ML estimates for materials that may not exist.

With ML-r2SCAN, we obtain for the (110) surface of Cu2FeSiTe4 (Pmn21) (from the bulk band edges) an ionization potential of 4.8 eV. With ML-HSE06, we obtain for the (110) surface of LiMnCrS3 (C2) (from the bulk band edges) an ionization potential of 5.9 eV. Calculations on Bi4(As2Se6)3(1-11) surface (P-1) (from the bulk band edges) with ML-HSE06 yield an ionization potential of 5.8 eV. With ML-r2SCAN, we obtain for the (10-14) surface of LiYSe2 (R-3m) (from the bulk band edges) an ionization potential of 5.3 eV. With ML-r²SCAN+rVV10, we obtain for Bi2Pb2O5(0001) surface (P-3m1) (from the bulk band edges) an ionization potential of 4.7 eV. With ML-HSE06, we obtain for Tb2TeSe6(001) surface (Pnnm) (from the bulk band edges) (remark: 4f levels left out) an ionization potential of 5.7 eV. Calculations on BaSc4Si5O17(100) surface (P2_1/m) (from the bulk band edges) with ML-HSE06 yield an ionization potential of 8.1 eV. With ML-r²SCAN+rVV10, we obtain for SrSnO2(100) surface (P2_1/c) (from the bulk band edges) an ionization potential of 5.2 eV. With ML-r²SCAN+U, we obtain for SmMoO4(001) surface (P2_1/c) (from the bulk band edges) (remark: 4f levels left out) an ionization potential of 5.4 eV. With ML-HSE06, we obtain for RbS2IO8(021) surface (C2/m) (from the bulk band edges) an ionization potential of 8.2 eV. With ML-r²SCAN+U, we obtain for SrLa3Y3HfO12(110) surface (P1) (from the bulk band edges) an ionization potential of 4.8 eV. With ML-HSE06, we obtain for In3NpF7(11-1) surface (Cm) (from the bulk band edges) an ionization potential of 5.6 eV. With ML-HSE06, we obtain for the (010) surface of LiTl2CdCl5 (Cmc21) (from the bulk band edges) an ionization potential of 6.7 eV. With ML-HSE06, we obtain for YZnBiF6(010) surface (C2/c) (from the bulk band edges) an ionization potential of 5.4 eV. Calculations on GaMnPO4(001) surface (P-1) (from the bulk band edges) with ML-HSE06 yield an ionization potential of 7.1 eV. Calculations on Rb4ThMo4S16(100) surface (I4_1/a) (from the bulk band edges) with ML-r2SCAN yield an ionization potential of 5.8 eV. With ML-r²SCAN+rVV10, we obtain for the (001) surface of CaIn2S4 (Cmcm) (from the bulk band edges) an ionization potential of 6.4 eV. Calculations on NaYMg2S4(10-12) surface (P-3m1) (from the bulk band edges) with ML-r2SCAN yield an ionization potential of 5.6 eV. With ML-r2SCAN, we obtain for CaAlBO4(201) surface (Pnma) (from the bulk band edges) an ionization potential of 6.6 eV. Calculations on the (100) surface of TmGaS3 (P21/m) (from the bulk band edges) with ML-HSE06 (remark: 4f levels left out) yield an ionization potential of 6.9 eV. Calculations on Na2GeAs2(110) surface (Ibam) (from the bulk band edges) with ML-HSE06 yield an ionization potential of 3.2 eV. With ML-HSE06, we obtain for the (10-11) surface of CaZn2N2 (P-3m1) (from the bulk band edges) an ionization potential of 3.6 eV. Calculations on Rb3ErTl6Br12Cl4(100) surface (P2/c) (from the bulk band edges) with ML-HSE06 (remark: 4f levels left out) yield an ionization potential of 6.6 eV. Calculations on Ba3NdIrO6(10-11) surface (R-3c) (from the bulk band edges) with ML-r2SCAN (remark: 4f levels left out) yield an ionization potential of 2.8 eV. Calculations on the (0001) surface of Sr3Nb2O8 (R-3m) (from the bulk band edges) with ML-r2SCAN yield an ionization potential of 4.7 eV. With ML-r2SCAN, we obtain for potassium sodium hexafluorosilicate(110) surface (Pna2_1) (from the bulk band edges) an ionization potential of 8.7 eV. Calculations on Zn8Ga3TeSe7S3(11-20) surface (P3m1) (from the bulk band edges) with ML-r2SCAN yield an ionization potential of 5.0 eV. With ML-r2SCAN, we obtain for gallium vanadate(112) surface (I4_1/a) (from the bulk band edges) an ionization potential of 8.3 eV. Calculations on Li2UTeO7(010) surface (Ama2) (from the bulk band edges) with ML-r2SCAN yield an ionization potential of 7.0 eV. Calculations on the (11-1) surface of SnO3 (P21/c) (from the bulk band edges) with ML-HSE06 yield an ionization potential of 9.2 eV. Calculations on RbTiF5(011) surface (Imma) (from the bulk band edges) with ML-r2SCAN yield an ionization potential of 9.0 eV. Calculations on Cd2Ga3AsSe6S2(001) surface (P-1) (from the bulk band edges) with ML-r²SCAN+rVV10 yield an ionization potential of 5.9 eV.